## ZnGaF3 [P63/mmc]
ML-HSE06, on the structure from r2SCAN results
optical dielectric constant ε∞ calculated with HSE06: 3.01

## MoB2O6 [Pmn21]
ML-r2SCAN results
estimated E_gap: 3.18 eV

## β-Al0.75In0.5Ga0.75O3/β-Ga1.75Al0.25O3 interface, coherently strained to (010)-oriented β-Al1.5Ga0.5O3
an ML model of a dielectric-dependent hybrid with spin–orbit coupling results
remark: this method failed a lab check
conduction band offset of the second layer with respect to the first layer: 0.44 eV

## Zr13Ti3N15 [P3m1]
ML-r2SCAN results
electron-phonon resistivity at 300 K: 45.1 μΩ-cm